Values estimated by a neural network for materials that may not exist.

When intermetallic LiZr12Zn16Cu3 (Pmn2_1, #31) is calculated with ML-r²SCAN, the bulk modulus is 110 GPa. When the rhenium tantalum oxide ReTaO6 (R-3, #148) is calculated with ML-r²SCAN, the bulk modulus is 49.5 GPa. When the potassium lead bismuth oxide KPb2BiO6 (R3, #146) is calculated with ML-r²SCAN, the bulk modulus is 85 GPa. We ran ML-r²SCAN on intermetallic La3Ni8Zn (R3m, #160) and found that its bulk modulus is 117 GPa. When Y2BaTe2S2 (Pnma, #62) is calculated with ML-r²SCAN+rVV10, the bulk modulus is 51.5 GPa. We ran ML-r²SCAN+rVV10 on the yttrium gallium selenide Y6GaSe4 (Cmcm, #63) and found that its bulk modulus is 77 GPa. We ran ML-r²SCAN+rVV10 on SnGe7Br14Cl2 (C2/m) and found that its bulk modulus is 16.4 GPa. We ran ML-r²SCAN on the silver hafnium oxide AgHf15O32 (P1, #1) and found that its bulk modulus is 205 GPa. We ran ML-r²SCAN on intermetallic Ba3ZnPt2 (P1, #1) and found that its bulk modulus is 30.4 GPa. When Sb2S3 (P-1) is calculated with ML-r²SCAN+rVV10, the bulk modulus is 15.2 GPa. When ordered Sr1.5Ca1.5Bi2SbAu3 (I-42m, #121) is calculated with ML-r²SCAN+rVV10, the bulk modulus is 56 GPa. When Te2As3Pd8Rh4 (P1, #1) is calculated with ML-r²SCAN, the bulk modulus is 148 GPa.